Surrogate-model predictions

Ti migration by the vacancy mechanism in BeO (P63mc) (wurtzite, on Be's site, paired with a vacancy of Be, charge 0) was studied in ML-predicted r²SCAN, where its migration barrier equals 2.36 eV.
Interstitial Mo diffusion in hexagonal AlN (No. 186) (wurtzite, neutral charge state) was studied in estimated r²SCAN, where its migration barrier equals 2.34 eV.
Br migration by the interstitial mechanism in LiTaO3 (R3c) (rhombohedral, charge -1) was studied in surrogate r²SCAN, where its migration barrier equals 1.13 eV.
Ge migration by the vacancy mechanism in ZnO (P63mc) (wurtzite, on Zn's site, paired with a vacancy of Zn, charge -2) was studied in ML-estimated r²SCAN, where its migration barrier equals 1.36 eV.